Estimates, from a fitted model

Columns: ML-estimated bandgap [eV]; ML-estimated volume per atom [Å^3]; ML-estimated Vickers hardness H_V [GPa]; ML-estimated thermal conductivity [W/(m K)]; ML-estimated Debye characteristic temperature [kelvin]
Gd(AlS2)3 is 2.9 21 3.22 1.4 346
AsSb(MoO4)2 is 2.1 14.1 4.41 2.5 309
Co0.02Ba1.98GaNbO6 is 3.2 13.1 10.8 3.3 462
KP0.92Bi0.08S6 is 2.5 25 1.22 1.0 206
Hg0.9Sr0.1Se is 0.8 28 0.62 0.41 143
PbC12Cl14 is 3.3 21 1.05 1.4 173
Tb(CaTe)3 is 1.8 32 2.00 1.7 224
Cu2ZnSn0.15Ge0.85S4 (space group I-4) is 2.0 18.9 3.98 3.6 340
Sr3MgIr0.25Pt0.75O6 is 1.5 13.5 8.6 2.3 403
Na0.9YAg2.1Cl6 is 4.1 25 0.68 0.45 169
Mn2.8Ni1.2Nb2O9 is 2.4 11.2 7.5 2.5 470
HgLaS2Cl (space group Pnma) is 2.5 25 1.25 0.67 207
K2H5C6SBrO5 is 3.7 13.4 1.45 1.5 241
Gd2Fe3S6 is 0.79 19.5 2.51 1.6 287
Ba2Cd0.8Hg0.2Te3 is 1.8 37 1.42 0.62 160
NbN2Cl is 1.7 15.9 5.4 7.4 333
Cl6Cs4Se is 2.8 35 0.61 0.42 128
GaAs0.25P0.75 is 2.1 21 8.5 25 412
K0.6Ag1.4MoS4 is 1.9 24 1.36 0.8 183
Na4Mg(TiSe3)2 is 1.2 23 2.16 0.9 237
Ag2HgGeSe4 is 1.0 26 1.21 0.43 163
IrSO is 1.1 13.5 10.5 15 359
Ta2Y2PbS9 is 1.5 23 2.62 1.0 239
Mg2Ba2V2H12O15 is 3.6 10.3 2.80 1.6 396